Estimates, from a fitted model

Columns: ML-estimated refractive index n; ML-estimated formation enthalpy [eV atom⁻¹]; ML-estimated room-temperature thermal conductivity [W/(m K)]
Ta0.12N1.88: 1.63 0.39 2.21
Cs2MnMo2H12O14: 1.65 -1.5 1.09
Ca0.31Sr0.114Be0.266Ba0.31F2 [#225]: 1.45 -4.1 1.58
Sr3Al2Ge3S12 [#230]: 2.23 -1.3 1.38
TaO(AsO4): 1.86 -2.3 5.9
Ba(PF6)F: 1.39 -3.4 1.68
NiPdO3: 2.95 -0.8 11.3
TiTeO4: 2.29 -2.2 1.41
La0.61Y0.39FeAsO: 4.01 -2.0 3.07
Ni1.99Mg0.01GeO4: 2.04 -1.6 10.5
TlAlS2 [#15]: 2.47 -1.0 1.14
KCoCl3 [#61]: 1.67 -1.6 1.13
Ag3NbF6: 1.78 -2.1 0.66
Al1.9Fe0.1O3: 1.79 -3.4 13.8
Nb0.04Ti0.96S2: 4.00 -1.4 5.2